# Approximate values from a learned model for materials that may not exist

When the NbB/ZnSe(001) interface is calculated with ML-r2SCAN with HSE06 band edges (remark: this method failed a lab check), the n-SBH is 1.19 eV. We ran ML-r2SCAN and r2SCAN+rVV10 on Lu2BeSe4 [P21/c] and found that its high-frequency relative permittivity is 7.07. We ran ML-r2SCAN with hybrid band edges on an a-SiO1.71N0.19/InGaAs2 gate stack (remark: a learned potential made the glass; this method failed a lab check) and found that its electron barrier height is 4.50 eV. When Pm-3m KMgF3(100) on Cmcm DyCl3(001) is calculated with ML-r2SCAN+rVV10 (remark: this method failed a lab check), the work per unit area to separate the interface into two free surfaces is 0.21 J/m^2.